Surrogate-model predictions for real and hypothetical materials (not simulated directly):

ML-r2SCAN with HSE06 band edges run on TiS/4H-SiC (0001) (remark: this method failed a lab check) finished: Schottky barrier to the conduction band = 0.6 eV
ML-r2SCAN with HSE06 band edges run on ZrNi₂Ga/AlGaN₂ (0001̄) (remark: this method failed a lab check) finished: Schottky barrier to the conduction band = 2.1 eV
ML-r2SCAN with HSE06 band edges run on Zr₃Si₂/GaN (101̄0) (remark: this method failed a lab check) finished: Schottky barrier to the conduction band = 0.8 eV
ML-r2SCAN with HSE06 band edges run on Sc₃CoC₄/4H-SiC (0001̄) (remark: this method failed a lab check) finished: Schottky barrier to the conduction band = 1.1 eV
ML-r2SCAN with HSE06 band edges run on PdIn/AlGaSb₂ (001) (remark: this method failed a lab check) finished: Schottky barrier to the conduction band = 0.5 eV
ML-r2SCAN with HSE06 band edges run on CoGa₃/Ge (111) (remark: this method failed a lab check) finished: Schottky barrier to the conduction band = 0.6 eV
ML-r2SCAN with HSE06 band edges run on Nb₄N₅/ZnSe (110) (remark: this method failed a lab check) finished: Schottky barrier to the conduction band = 1.0 eV
ML-r2SCAN with HSE06 band edges run on CoGa₃/ZnTe (110) (remark: this method failed a lab check) finished: Schottky barrier to the conduction band = 1.1 eV